Gd6Mg2Mn3ZnAs6O6 (P-4m2) by ML-DFT-r2SCAN -> predicted slope of the minimum direct gap vs. ln(V/V0) 0.83 eV
Cr20Ti3B6 (Fm-3m, #225) by ML-DFT-r2SCAN -> luminous transmittance of a 10 nm thick film 13.3 %
IrCuBa3O6 (C2/c, #15) by ML-DFT-r2SCAN -> logarithmic derivative of the magnetic moment with respect to volume 0.23
In3Au2Sr (P6/mmm, #191) by ML-DFT-r2SCAN -> imaginary part of the interband dielectric function at 1.5 eV 27.4
MnRhB (P-62m) by ML-DFT-r2SCAN -> ⟨ε2^inter⟩ (800–2500 nm) 36.0
P2O5 (Pnma), N on O's site by ML-DFT-HSE06 (remark: further charges may be stable) -> Ec − ε(+1/0) 6.81 eV
Al2Pt6B (Fm-3m) by ML-DFT-r2SCAN -> SOC-corrected formation energy -0.58 eV per atom
Rh3Mn (Cmmm, #65) by ML-DFT-r2SCAN -> μ0M 0.009 T